Table 1. Selected properties of Ca6Mg6Ga6Te4Se17. ML-estimated volume per atom: 26.2 Å³
Hg4GeSe6 has an ML-estimated volume per atom of approximately 26.7 Å³.
As a reference point, Sm4S4O11 has an ML-estimated volume per atom of 13.90 Å³.
K3Na3Hg2F12 -> ML-estimated atomic volume Ω: 16.56 Å³/atom
Hg3Te2C2Cl2O9 is characterized by a room-temperature ML-estimated average volume per atom of 16.5 Å³.
Specification: ML-estimated volume per atom of Eu3Ba2Cd2Cu2O12, 12.8 Å³/atom
In the case of Rb2FeH12S2O14, the room-temperature ML-estimated mean atomic volume is 11.45 Å³.
TmSnPt [P-62m] sample notes — ML-estimated volume per atom should be 21.3 Å³.
Take the ML-estimated volume per atom V₀ of La6Ce3RuI18 to be 46.4 Å³.
So the ML-estimated volume per atom of Re2NiP2S2I18 is 36 Å³.
In H8CrC4Cl3O, ML-estimated volume per atom is 13.39 Å³.
Typical ML-estimated atomic volume Ω of RbCoO2 [P4/nmm]: 16.09 Å³ per atom
We take the ML-estimated atomic volume Ω of PrAgGe to be 22 Å³ per atom.
ML-estimated average atomic volume (Sr3Cd16Pt4 (I4/mmm)): 23.5 Å^3
Keep in mind that the ML-estimated atomic volume of Al3F2NbO4Se2 is 17.09 Å³.
Take the ML-estimated volume per atom of LaCoBi5O10 to be 15.74 Å³.